Estimated by a model fitted to DFT

## Fm-3m LuS (100)/P6/mmm VB2 (10-12) junction
estimated r2SCAN+rVV10 results
work of separation: 2.5 J/m^2

## P4/mmm NbIr (100)/P6/mmm YCu5 (0001) junction
estimated r2SCAN+rVV10 results
work of separation: 4.1 J/m^2

## Pm-3m HfRu(110) on Pm-3n Nb3Pt(110)
estimated r2SCAN+rVV10 results
work of separation: 4.4 J/m^2

## P63mc ZnO (11-20)/P21/m ZrS3 (001) junction
estimated r2SCAN+rVV10 results
work of separation: 0.4 J/m^2

## Pm-3n V3Sn (100)/P-31c Ti6O (10-10) junction
estimated r2SCAN+rVV10 results
work of separation: 4.3 J/m^2

## Fd-3m LuIr2 (111)/Cmcm NbB (001) junction
estimated r2SCAN+rVV10 results
work of separation: 5.2 J/m^2

## Pm-3m BaNbO3 (100)/Fd-3m C (111) junction
estimated r2SCAN+rVV10 results
remark: this method failed a lab check: work of separation
work of separation: 3.4 J/m^2

## interface between Pd (001) and TiAl-terminated antiperovskite-type Ti3AlN (001)
estimated r2SCAN+rVV10 results
remark: this method has passed no lab check, and failed one on pairs that react
work of separation: 4.6 J/m^2

## Fm-3m PaN (100)/P42/mnm GeO2 (100) junction
estimated r2SCAN+rVV10 results
remark: this method failed a lab check: work of separation
work of separation: 2.7 J/m^2

## P-3m1 SiTe2 (0001)/P42/mnm MoO2 (100) junction
estimated r2SCAN+rVV10 results
work of separation: 0.4 J/m^2

## P213 CoSi(110) on I-42d CuGaTe2(110)
estimated r2SCAN+rVV10 results
remark: this method failed a lab check: work of separation
work of separation: 1.2 J/m^2

## Fm-3m LaH2 (111)/C2/c Ta6S (001) junction
estimated r2SCAN+rVV10 results
work of separation: 2.1 J/m^2

## P63/mmc Ti2AlC(0001) on Fd-3m LaRh2(110)
estimated r2SCAN+rVV10 results
work of separation: 4.2 J/m^2

## P4/mmm TiAl(110) on Pm-3m LaAlO3(110)
estimated r2SCAN+rVV10 results
remark: this method failed a lab check: work of separation
work of separation: 1.6 J/m^2

## Pm-3m ZrRh3 (110)/P6/mmm CoSn (10-10) junction
estimated r2SCAN+rVV10 results
work of separation: 3.5 J/m^2

## Fd-3m Fe3O4 (100)/Fd-3m Ge (100) junction
estimated r2SCAN+rVV10 results
remark: this method failed a lab check: work of separation
work of separation: 1.5 J/m^2